Machine-learning estimates, not calculations

Task: estimate the ML-r2SCAN+rVV10 result for P63/mmc Zr(10-11) on Imm2 Cu2SnTe3(121).
Answer: work of separation W$_{sep}$ 2.64 J/m²

Task: estimate the ML-r2SCAN+rVV10 result for a hexagonal Pt$_2$B(0001)/tetragonal Bi$_2$O$_2$Te(103) junction (remark: this method failed a lab check: work of separation).
Answer: work of separation W$_{sep}$ 1.83 J/m²

Task: estimate the ML-r2SCAN+rVV10 result for a rutile RuO$_2$(100)/rhombohedral RbTmS$_2$(10$\bar{1}$4) junction (remark: this method failed a lab check: work of separation).
Answer: work of separation W$_{sep}$ 1.02 J/m²

Task: estimate the ML-r2SCAN+rVV10 result for a CrB-type TaB(010)/tetragonal YPO$_4$(100) junction (remark: this method failed a lab check: work of separation).
Answer: work of separation W$_{sep}$ 1.75 J/m²

Q: What does ML-r2SCAN+rVV10 give for R-3c GaF3(0001) on P-3m1 CaMg2Sb2(0001)?
A: The work of separation W$_{sep}$ is 2.22 J/m².

Q: What does ML-r2SCAN+rVV10 give for a cubic NbC(100)/cubic LaMg$_2$(111) junction?
A: The work of separation W$_{sep}$ is 2.08 J/m².

Task: estimate the ML-r2SCAN+rVV10 result for Hf(0001) on OsO2(101) (rutile structure) (remark: this method has passed no lab check, and failed one on pairs that react).
Answer: work of separation W$_{sep}$ 5.51 J/m²

Task: estimate the ML-r2SCAN+rVV10 result for Cmcm ZrGe2(001) on R-3m CaGa2As2(10-14) (remark: this method failed a lab check: work of separation).
Answer: work of separation W$_{sep}$ 1.01 J/m²

Task: estimate the ML-r2SCAN+rVV10 result for an orthorhombic LaRh(001)/trigonal CaMg$_2$As$_2$(0001) junction (remark: this method failed a lab check: work of separation).
Answer: work of separation W$_{sep}$ 1.48 J/m²

Task: estimate the ML-r2SCAN+rVV10 result for a tetragonal NbP(101)/1T-PtTe$_2$(0001) junction.
Answer: work of separation W$_{sep}$ 1.14 J/m²

Task: estimate the ML-r2SCAN+rVV10 result for a cubic Ni$_3$Ge(100)/orthorhombic Ti$_9$Se$_2$(010) junction.
Answer: work of separation W$_{sep}$ 4.1 J/m²

Task: estimate the ML-r2SCAN+rVV10 result for a cubic K$_2$Pt(110)/cubic Th$_3$P$_4$(110) junction.
Answer: work of separation W$_{sep}$ 1.33 J/m²

Q: What does ML-r2SCAN+rVV10 give for a cubic ZnS(110)/orthorhombic perovskite NaMgF$_3$(001) junction?
A: The work of separation W$_{sep}$ is 0.74 J/m².

Q: What does ML-r2SCAN+rVV10 give for a hexagonal TaS$_2$(0001)/rhombohedral NaHoS$_2$(0001) junction (remark: this method failed a lab check: work of separation)?
A: The work of separation W$_{sep}$ is 0.38 J/m².

Q: What does ML-r2SCAN+rVV10 give for a hexagonal WN(0001)/rhombohedral CsGeI$_3$(11$\bar{2}$0) junction (remark: this method failed a lab check: work of separation)?
A: The work of separation W$_{sep}$ is 1.36 J/m².

Q: What does ML-r2SCAN+rVV10 give for a CsCl-type PrHg(100)/tetragonal Nb$_3$Si$_2$(100) junction?
A: The work of separation W$_{sep}$ is 2.97 J/m².

Task: estimate the ML-r2SCAN+rVV10 result for Pm-3m TiRe(100) on Pm-3m HfRu(100).
Answer: work of separation W$_{sep}$ 7.69 J/m²

Q: What does ML-r2SCAN+rVV10 give for a tetragonal CuGaSe$_2$(110)/rhombohedral RbLaO$_2$(10$\bar{1}$4) junction?
A: The work of separation W$_{sep}$ is 0.43 J/m².

Task: estimate the ML-r2SCAN+rVV10 result for a fluorite-type PtIn$_2$(110)/tetragonal SnO$_2$(110) junction (remark: this method failed a lab check: work of separation).
Answer: work of separation W$_{sep}$ 1.36 J/m²

Q: What does ML-r2SCAN+rVV10 give for a tetragonal MoSi$_2$(001)/orthorhombic AlInN$_2$(010) [wurtzite (10-10)] junction (remark: this method failed a lab check: work of separation)?
A: The work of separation W$_{sep}$ is 2.84 J/m².

Task: estimate the ML-r2SCAN+rVV10 result for P6/mmm LaGa2(10-12) on F-43m GaSb(100) (remark: this method failed a lab check: work of separation).
Answer: work of separation W$_{sep}$ 1.97 J/m²

Q: What does ML-r2SCAN+rVV10 give for a cubic CsAu(110)/orthorhombic GeS(001) junction?
A: The work of separation W$_{sep}$ is 0.62 J/m².

Q: What does ML-r2SCAN+rVV10 give for P-3m1 Sc2C(0001) on Fm-3m PbS(100) (remark: this method failed a lab check: work of separation)?
A: The work of separation W$_{sep}$ is 2.6 J/m².

Task: estimate the ML-r2SCAN+rVV10 result for P63/mmc Zr3Al3C5(0001) on Pm-3m HoTl(111).
Answer: work of separation W$_{sep}$ 2.15 J/m²